Surrogate-model predictions

Crystal; Functional; Work of separation [J/m²]
P-3m1 La2O2Se(01-11) on F-43m CdS(110); ML-predicted r²SCAN+rVV10; 0.77